Surrogate-model predictions

## WB2(10-12)/TaN(10-11) (P-6m2) junction
estimated r2SCAN+rVV10 results
interfacial work of separation: 4.79 J/m^2

## BeSe(110)/GaSb(110) junction
estimated r2SCAN+rVV10 results
interfacial work of separation: 0.21 J/m^2

## W5Si3(101) (W5Si3 structure)/RuAl(110) interface
estimated r2SCAN+rVV10 results
remark: this method has passed no lab check, and failed one on pairs that react
interfacial work of separation: 4.29 J/m^2

## BeO(10-10)/Sr2Sn(101) junction
estimated r2SCAN+rVV10 results
interfacial work of separation: 1.02 J/m^2

## Ta(111)/MnAl(001) junction
estimated r2SCAN+rVV10 results
interfacial work of separation: 4.51 J/m^2

## TiAl(110)/Ca2Ge(001) junction
estimated r2SCAN+rVV10 results
remark: this method failed a lab check: work of separation
interfacial work of separation: 1.43 J/m^2

## CoPt(001)/Pd7Se2(10-1) junction
estimated r2SCAN+rVV10 results
interfacial work of separation: 3.62 J/m^2

## Zr5Si3(10-10)/YbSi2(10-11) junction
estimated r2SCAN+rVV10 results
interfacial work of separation: 2.75 J/m^2

## WP2(021)/rhombohedral Ga2O3(10-11) junction
estimated r2SCAN+rVV10 results
remark: this method failed a lab check: work of separation
interfacial work of separation: 1.48 J/m^2

## FeB(110)/ThP(100) junction
estimated r2SCAN+rVV10 results
interfacial work of separation: 2.07 J/m^2

## FeAl6(111)/Pd2Ge(10-10) junction
estimated r2SCAN+rVV10 results
interfacial work of separation: 3.11 J/m^2

## cubic TaN(100)/Cs(110) junction
estimated r2SCAN+rVV10 results
interfacial work of separation: 0.43 J/m^2